Compound & Symmetry & Theory & Remark & Estimated least direct gap [eV] \\
\hline
Ba$_{3}$Rh$_{2}$RuO$_{9}$ & R3m & ML-r2SCAN & - & 0.28 \\
AgMo$_{3}$O$_{4}$(ScO$_{4}$)$_{3}$ & P$\bar{1}$ & ML-r2SCAN+U & - & 1.53 \\
Sr$_{2}$NF & I4$_{1}$/amd & ML-HSE06 & - & 2.12 \\
ordered Ba$_{1.5}$Ca$_{0.5}$ZnPN & P4/mmm & ML-r2SCAN & - & 0.30 \\
Na3Y2LuO6 & R-3m & ML-r2SCAN+U & - & 4.79 \\
HgAsS$_{2}$NF$_{8}$ & C2/m & ML-HSE06 & - & 4.39 \\
DyMoO$_{4}$F & P2$_{1}$/c & ML-r2SCAN & 4f levels left out & 4.26 \\
LaBiMgSiO$_{6}$ & Pc & ML-HSE06 & - & 4.60 \\
Y$_{2}$Te$_{3}$ & C2/c & ML-r2SCAN+rVV10 & - & 1.22 \\
Ag$_{4}$GeTe$_{3}$ & Cc & ML-r2SCAN+rVV10 & - & 0.54 \\
CaNiO2 & P21/c & ML-r2SCAN & - & 1.59 \\
CaTi$_{2}$Sn$_{2}$W$_{2}$O$_{13}$ & P$\bar{1}$ & ML-r2SCAN & - & 1.98 \\
CsFe$_{3}$Ag$_{7}$I$_{14}$ & Cmcm & ML-HSE06 & - & 2.40 \\
Lu2VO5 & C2/m & ML-r2SCAN+U & - & 1.11 \\
Sr5Ca2Sn5Te12 & C2/m & ML-HSE06 & - & 1.70 \\
AsBr3Zn3 & Pm & ML-r2SCAN+rVV10 & - & 1.75 \\
Zn2Cd6InAsSe10 & Cc & ML-HSE06 & - & 1.19 \\
O$_{28}$H$_{24}$N$_{6}$ & P$\bar{1}$ & ML-r2SCAN+rVV10 & - & 2.59 \\
ordered ZnSiSb$_{1.5}$P$_{0.5}$ & C2 & ML-HSE06 & - & 1.25 \\
Ba$_{6}$Si$_{3}$Sb$_{2}$P$_{4}$N$_{18}$ & C2 & ML-HSE06 & - & 3.22 \\
AsGaK2S & Pbam & ML-HSE06+D3 & - & 2.08 \\
I10OsY6 & P-1 & ML-HSE06 & - & 0.69 \\
Na3Ca2SbO6 & C2/m & ML-HSE06 & - & 4.70 \\
C$_{13}$H$_{8}$P$_{2}$O$_{5}$ & P$\bar{1}$ & ML-r2SCAN+rVV10 & - & 3.41 \\